Machine-learning estimates, not calculations

We ran estimated r2SCAN+rVV10 on Cmc21 Ag2GeS3(010) on F-43m LiAlGe(110) and found that its W_sep is 1.02 J/m².
We ran estimated r2SCAN+rVV10 on a Pm-3m Cu3Au(111)/Pm-3m ThTe(111) stack and found that its W_sep is 2.59 J/m².
We ran estimated r2SCAN+rVV10 on a C2/m NbTe2(20-1)/P63/mmc Ru(0001) stack and found that its W_sep is 1.92 J/m².
We ran estimated r2SCAN+rVV10 on a Pm-3m PrB6(111)/Fm-3m ThP(100) stack and found that its W_sep is 1.4 J/m².
We ran estimated r2SCAN+rVV10 on a P4/nmm LaCuOS(001)/Pnnm OsSb2(010) stack and found that its W_sep is 1.06 J/m².
When I-42m V3S(100) on I41/amd WB(001) is calculated with estimated r2SCAN+rVV10, the W_sep is 3.8 J/m².
When a Pm-3m NiAl(110)/Im-3m Cs(100) stack is calculated with estimated r2SCAN+rVV10, the W_sep is 0.96 J/m².
We ran estimated r2SCAN+rVV10 on Mo2C(111) covered by Ni(001) (remark: this method has passed no lab check, and failed one on pairs that react) and found that its W_sep is 3.91 J/m².
When a F-43m AlAs(100)/R-3m RbLaS2(10-14) stack is calculated with estimated r2SCAN+rVV10, the W_sep is 0.81 J/m².
When a P-6m2 NbN(10-11)/I4/mmm Ba2ZnN2(101) stack is calculated with estimated r2SCAN+rVV10 (remark: this method failed a lab check: work of separation), the W_sep is 2.06 J/m².
We ran estimated r2SCAN+rVV10 on a Pm-3m FeRh(100)/Fm-3m SnF3(100) stack (remark: this method failed a lab check: work of separation) and found that its W_sep is 1.96 J/m².
When an Im-3m K(110)/I-42d CuGaS2(110) stack is calculated with estimated r2SCAN+rVV10 (remark: this method failed a lab check: work of separation), the W_sep is 1.35 J/m².